Within ML-DFT (r2SCAN), Sr5Al2N4 (#64) is found to have a G of 31.5 GPa. BiSb3S2O10 (#2) was studied in ML-DFT (r2SCAN), where its G equals 15.0 GPa.